Source of all values: a machine-learned model estimating the named method's output, not calculations or measurements. Some random noise has been added.

For the ruthenium interstitial held at a single B3V defect in silicon-I, the trap binding energy (last interstitial only, all species neutral, positive if trapped) at the estimated HSE06 level of theory is 3.7 eV.
The vacancy-dopant cluster binding energy (amount by which the neutral cluster lies below all its isolated neutral parts) that estimated HSE06 assigns to a monovacancy with one Zn and one B substituted in its first shell in germanium is 1.52 eV.
The estimated r²SCAN result for the segregation energy (energy change on moving the dopant from inside the semiconductor to its most stable interface site) of a single vanadium interstitial at the junction of Zr5Ge3 and SiGe(110) (remark: an idealized interface) is about -1.70 eV.
Method: estimated HSE06; property: binding energy (positive if they attract) (between neutral defects); structure: the chromium-sulfur pair (Cr(i)–S(Ge)) in α-Ge; value: 1.96 eV.
The short answer is that the estimated r²SCAN separation energy per unit area (after relaxation, impurity kept on the side that minimizes the energy) for a film of Fe(110) on delafossite-structured PdCoO2(01-12) with 1.3e15 atoms/cm² of carbon at the interface (remark: not checked against measurements) is 1.5 J/m².
The complex binding energy (positive = bound) for neutral pair from neutral constituents that estimated HSE06 assigns to Se on Ge's site next to interstitial Pt in zinc-blende SiGe (F-43m, an ordered alloy) is 0.83 eV.
The estimated r²SCAN functional places the interfacial segregation energy (energy at the preferred interface site, taking the semiconductor interior as zero) for the Sn_Si substitutional defect placed at the LaB6 (relaxed from COD 2104747)-on-Si(100) interface (remark: an idealized interface) at -1.2 eV.
In the case of a layer of Ag(111) on a substrate of fluorite-structured CoSi2(111) with 9.4e14 magnesium atoms per square centimetre sandwiched between them (remark: not checked against measurements), the relaxed work of separation (cost per unit area of detaching the film, with the impurity on the more favourable face) from estimated r²SCAN is 1.71 J/m².
Property: binding energy (positive if they attract) (between neutral defects); system: the Va_S-Br_S complex in zinc-blende SZn (F4̄3m); estimated HSE06 value: about 1.5 eV.
Q: What is the estimated r²SCAN dopant segregation energy for an interface between Nb5Si3 and Ge(100) containing silicon occupying one Ge site (remark: an idealized interface)? A: -0.6 eV.
Note that the estimated HSE06 interstitial-to-cluster binding energy for the B_i defect added to a single As4V defect in diamond cubic silicon (remark: all defects neutral) is about 3.3 eV.
